Neural-network predictions (not first-principles results).

When the interface of Ga0.0625In0.9375As with GaSb0.9375As0.0625 on a (001) InP substrate is calculated with ML-HSE06 + SOC (remark: this method failed a lab check), the hole barrier from the first layer into the second is -0.66 eV.
We ran ML-HSE06 + SOC on the interface of In0.625Ga0.375As0.5P0.5 with Zn0.6875Mg0.3125Se0.625Te0.375 on a (001) InP substrate (remark: this method failed a lab check) and found that its hole barrier from the first layer into the second is 0.42 eV.
We ran ML-HSE06 + SOC on the interface of AlAs0.0625P0.6875Sb0.25 with Ge0.09375Si0.90625 on a (001) Al0.5Ga0.5As substrate (remark: this method failed a lab check) and found that its hole barrier from the first layer into the second is -0.28 eV.
When the interface of Sn0.125Si0.875 with AlP on a (001) Ge substrate is calculated with ML-HSE06 + SOC (remark: this method failed a lab check), the hole barrier from the first layer into the second is 0.91 eV.
When In0.5625Al0.4375As0.8125P0.1875/GaP0.125Sb0.875 on GaAs(001) is calculated with ML-HSE06 + SOC (remark: this method failed a lab check), the hole barrier from the first layer into the second is -1.13 eV.
When the interface of GaAs with In0.3125Al0.6875As0.875P0.125 on a (001) InP substrate is calculated with ML-HSE06 + SOC (remark: this method failed a lab check), the hole barrier from the first layer into the second is 0.50 eV.
When the interface of ZnSe0.75S0.25 with In0.875Al0.125As0.5Sb0.5 on a (001) GaSb substrate is calculated with ML-HSE06 + SOC (remark: this method failed a lab check), the hole barrier from the first layer into the second is -1.01 eV.
When the interface of Hg0.3125Mg0.6875Se0.1875Te0.8125 with Mg0.375Cd0.625Te on a (001) CdTe substrate is calculated with ML-HSE06 + SOC (remark: this method failed a lab check), the hole barrier from the first layer into the second is -0.02 eV.
When the interface of MgSe0.875S0.125 with AlAs on a (001) GaAs substrate is calculated with ML-HSE06 + SOC (remark: this method failed a lab check), the hole barrier from the first layer into the second is -1.44 eV.
We ran ML-HSE06 + SOC on the interface of Si0.0625Ge0.84375Sn0.09375 with Ge0.9375Si0.0625 on a (001) AlAs0.9375P0.0625 substrate (remark: this method failed a lab check) and found that its hole barrier from the first layer into the second is 0.19 eV.
When the interface of Ga0.9375In0.0625As with AlP on a (001) AlAs substrate is calculated with ML-HSE06 + SOC (remark: this method failed a lab check), the hole barrier from the first layer into the second is 0.92 eV.
When the interface of Si with Ge0.40625Si0.59375 on a (001) Ge0.9Sn0.1 substrate is calculated with ML-HSE06 + SOC (remark: this method failed a lab check), the hole barrier from the first layer into the second is -0.18 eV.
When the interface of Ga0.8125Al0.1875As with ZnSe0.4375S0.5625 on a (001) GaAs substrate is calculated with ML-HSE06 + SOC (remark: this method failed a lab check), the hole barrier from the first layer into the second is 1.03 eV.
When the interface of Ga0.5Al0.5P with MgS on a (110) GaAs substrate is calculated with ML-HSE06 + SOC (remark: this method failed a lab check), the hole barrier from the first layer into the second is 2.16 eV.
When the interface of In0.3125Al0.4375Ga0.25As0.625Sb0.375 with GaP0.125As0.875 on a (001) GaAs0.1875Sb0.8125 substrate is calculated with ML-HSE06 + SOC (remark: this method failed a lab check), the hole barrier from the first layer into the second is -0.14 eV.
We ran ML-HSE06 + SOC on the interface of In0.5625Al0.4375As0.6875P0.3125 with In0.5625Ga0.4375As0.125P0.875 on a (110) InP substrate (remark: this method failed a lab check) and found that its hole barrier from the first layer into the second is -0.06 eV.
We ran ML-HSE06 + SOC on the interface of In0.125Ga0.875As0.125P0.875 with In0.75Al0.125Ga0.125P on a (001) GaAs substrate (remark: this method failed a lab check) and found that its hole barrier from the first layer into the second is 0.16 eV.
We ran ML-HSE06 + SOC on the interface of Ga0.5In0.5As with MgSe0.375S0.625 on a (001) InP substrate (remark: this method failed a lab check) and found that its hole barrier from the first layer into the second is 1.99 eV.
We ran ML-HSE06 + SOC on In0.625Ga0.375P/ZnSe on ZnSe(001) (remark: this method failed a lab check) and found that its hole barrier from the first layer into the second is 0.47 eV.
When the interface of Ga0.6875In0.3125P with ZnSe on a (110) GaAs substrate is calculated with ML-HSE06 + SOC (remark: this method failed a lab check), the hole barrier from the first layer into the second is 0.51 eV.
We ran ML-HSE06 + SOC on the interface of Ga0.75Al0.25As with Ga0.6875In0.3125P on a (001) InP substrate (remark: this method failed a lab check) and found that its hole barrier from the first layer into the second is 0.19 eV.
We ran ML-HSE06 + SOC on the interface of Zn0.75Hg0.25Te with Al0.625Ga0.375As0.5Sb0.5 on a (001) InAs substrate (remark: this method failed a lab check) and found that its hole barrier from the first layer into the second is -0.07 eV.
We ran ML-HSE06 + SOC on the interface of Ga0.4375In0.5625As with Ga0.3125In0.6875P on a (001) GaAs substrate (remark: this method failed a lab check) and found that its hole barrier from the first layer into the second is 0.60 eV.
We ran ML-HSE06 + SOC on the interface of Ga0.6875In0.3125As with Al0.1875In0.8125P on a (001) In0.4375Ga0.5625As substrate (remark: this method failed a lab check) and found that its hole barrier from the first layer into the second is 0.55 eV.
We ran ML-HSE06 + SOC on the interface of GaSb0.5As0.5 with In0.0625Al0.125Ga0.8125As on a (001) In0.3125Al0.6875As0.9375P0.0625 substrate (remark: this method failed a lab check) and found that its hole barrier from the first layer into the second is 0.49 eV.
When AlSb/Al0.625Ga0.375As0.5Sb0.5 on Ge0.9Sn0.1(001) is calculated with ML-HSE06 + SOC (remark: this method failed a lab check), the hole barrier from the first layer into the second is 0.33 eV.
When the interface of In0.625Ga0.375As0.0625P0.9375 with Al0.0625Ga0.9375As0.75Sb0.25 on a (001) GaAs substrate is calculated with ML-HSE06 + SOC (remark: this method failed a lab check), the hole barrier from the first layer into the second is -0.71 eV.
When the interface of Ga0.875Al0.125As with In0.5625Al0.4375As0.5625P0.4375 on a (110) AlP substrate is calculated with ML-HSE06 + SOC (remark: this method failed a lab check), the hole barrier from the first layer into the second is 0.19 eV.
We ran ML-HSE06 + SOC on the interface of In0.6875Al0.3125As0.3125Sb0.6875 with AlSb0.3125As0.6875 on a (001) GaSb substrate (remark: this method failed a lab check) and found that its hole barrier from the first layer into the second is 0.44 eV.
We ran ML-HSE06 + SOC on the interface of InAs with Al0.375In0.625As on a (001) InP substrate (remark: this method failed a lab check) and found that its hole barrier from the first layer into the second is 0.31 eV.
When AlAs0.5P0.375Sb0.125/Si0.1875Ge0.8125 on GaAs(001) is calculated with ML-HSE06 + SOC (remark: this method failed a lab check), the hole barrier from the first layer into the second is -0.93 eV.
When the interface of Ge0.96875Si0.03125 with Ga0.75Al0.25As on a (001) Si substrate is calculated with ML-HSE06 + SOC (remark: this method failed a lab check), the hole barrier from the first layer into the second is 0.73 eV.